According to ML-HSE06, the (110) facet of SiS2 (space group Fdd2, orthorhombic) (from the bulk band edges) has an IP of 7.74 eV. At the ML-r2SCAN+rVV10 level, the (11-2) facet of Mg2ZrBe6Te8S2 (space group C2/c, monoclinic) (from the bulk band edges) shows an IP of 5.30 eV. At the ML-HSE06 level, the (3-2-12) facet of Al2Cr3O12 (space group R-3, rhombohedral) (from the bulk band edges) shows an IP of 9.57 eV. At the ML-r2SCAN+rVV10 level, the (001) facet of C14H13BrO3 (space group P-1, triclinic) (from the bulk band edges) shows an IP of 5.41 eV. At the ML-HSE06 level, the (110) facet of Cd2PaNpO8 (space group Cmmm, orthorhombic) (from the bulk band edges) shows an IP of 7.46 eV. At the ML-HSE06 level, the (100) surface of Ba2SiSb6 (space group C2/c) (from the bulk band edges) shows an IP of 4.03 eV. At the ML-HSE06 level, the (010) facet of BaPaRuO5 (space group Pbca, orthorhombic) (from the bulk band edges) shows an IP of 3.74 eV. At the ML-r²SCAN level, the (010) surface of Cs2Al2Sb2O7 (space group Imm2) (from the bulk band edges) shows an IP of 4.83 eV. At the ML-HSE06 level, the (010) facet of K2Ba8O8(O2) (space group P1, triclinic) (from the bulk band edges) shows an IP of 3.62 eV. According to ML-HSE06, the (10-11) facet of Sr3Ta2O8 (space group R-3m, rhombohedral) (from the bulk band edges) has an IP of 5.63 eV. According to ML-HSE06, the (110) facet of NaCl (space group Fm-3m, cubic) (from the bulk band edges) has an IP of 7.66 eV. According to ML-r²SCAN, the (0001) facet of LiY(BF4)4 (space group P-3m1, trigonal) (from the bulk band edges) has an IP of 10.69 eV. According to ML-HSE06, the (100) facet of In2Ga4As2Se3S3 (space group Pmm2, orthorhombic) (from the bulk band edges) has an IP of 6.08 eV. At the ML-HSE06 level, the (100) facet of AgGeO(AsO4) (space group C2/c, monoclinic) (from the bulk band edges) shows an IP of 7.20 eV. According to ML-r2SCAN+rVV10, the (20-1) facet of MnPtO4 (space group C2/m, monoclinic) (from the bulk band edges) has an IP of 7.54 eV. According to ML-HSE06, the (001) surface of Cu5ZnO8 (space group C2) (from the bulk band edges) has an IP of 7.34 eV.